ML-r²SCAN predicts that Sb6Te3Hg2P (C2/m) has a root mean square (RMS) electron velocity on the Fermi surface of 7.40 ×10⁵ m/s.